Machine-learning estimates, not calculations

With estimated r2SCAN+rVV10, we obtain for TiGe$_{2}$(001) (Fddd) on a TaO$_{2}$(101) (P4$_{2}$/mnm) substrate a work per unit area to separate the interface into two free surfaces of 2.2 J/m².
Calculations on ScB$_{2}$(0001) (P6/mmm) on a LuS(100) (Fm-3m) substrate with estimated r2SCAN+rVV10 yield a work per unit area to separate the interface into two free surfaces of 3.63 J/m².
With estimated r2SCAN+rVV10, we obtain for P63/mmc Mg(0001) on Pnma GdScO3(110) (remark: this method failed a lab check: work of separation) a work per unit area to separate the interface into two free surfaces of 1.06 J/m².
Calculations on hexagonal BaNiO3(10-10) on top of palmierite-type Sr3V2O8(0001) with estimated r2SCAN+rVV10 yield a work per unit area to separate the interface into two free surfaces of 1.03 J/m².